{"formula": "orthorhombic CaSiN₂", "case": "Li_{Ca} defect, Δμ at the growth limit of lowest defect ΔHf", "xc": "ML-r²SCAN with HSE06 band edges", "remark": "further charges may be stable", "formation energy with Fermi level in mid gap [eV]": -0.14}
{"formula": "P63mc ZnS(10-10) [4H polytype] on R-3m RbTmO2(10-14), fit 2", "xc": "ML-r²SCAN+rVV10 with HSE06 band edges", "remark": "4f levels left out", "valence offset (film less substrate) [eV]": 0.15}
{"formula": "Mg₂Al₂ZnIn₂O₉", "sg": "P1̄, triclinic", "xc": "ML-r²SCAN", "formation energy [eV per atom]": -2.53}
{"formula": "AuZn on O-terminated diamond(001)", "xc": "ML-r²SCAN", "interface energy [J/m²]": -1.97}
{"formula": "amorphous Se₇₉Sb₁₆Ge₅", "xc": "ML-r²SCAN+rVV10", "remark": "a learned potential made the glass", "formation energy [eV/atom]": -0.05}
{"formula": "ZnP2N4", "sg": "I-4", "xc": "ML-r²SCAN", "mean lattice thermal conductivity with one isotope of each element at 300 K by the Boltzmann equation in r2SCAN [W/(m K)]": 37}
{"formula": "BeSe", "sg": "P63mc", "case": "(11-20) surface", "xc": "ML-r²SCAN+rVV10", "ionization potential [eV]": 6.30}
{"formula": "WB₂/Si(001) stack, with interfacial N", "xc": "ML-r²SCAN with HSE06 band edges", "remark": "this method failed a lab check", "electron barrier [eV]": 0.53}
{"formula": "Fm3̄m ScAs(100)/Fd3̄m Ge(111) stack", "xc": "ML-r²SCAN+rVV10", "remark": "this method failed a lab check", "work of separation [J/m²]": 1.26}
{"formula": "Pm3̄m RuAl(110)/P4/mbm Mo₃B₂(110) stack, coincidence cell 3", "xc": "ML-r²SCAN+rVV10", "remark": "this method failed a lab check", "work of separation [J/m²]": 5.14}
{"formula": "TlInCl2", "sg": "Amm2", "xc": "ML-r²SCAN+rVV10", "hole mass [m_e]": 0.45}
{"formula": "Rh₂Si/β-Ga₂O₃(001) stack", "xc": "ML-r²SCAN", "interface energy [J/m²]": 1.53}
{"formula": "PtTeSe₃", "sg": "P1̄, triclinic", "xc": "ML-HSE06", "estimated band gap [eV]": 0.06}
{"formula": "Sc2Zn4Cd3Te3Se7", "sg": "Fd-3m", "case": "(311) surface, from the bulk band edges", "xc": "ML-r²SCAN", "ionization potential [eV]": 5.54}
{"formula": "Al3Ga3Fe4BiO15", "sg": "Imma", "xc": "ML-HSE06", "electronic permittivity": 4.28}
{"formula": "Sr₄GaBi", "sg": "C2/c, monoclinic", "xc": "ML-r²SCAN", "bulk modulus [GPa]": 21.7}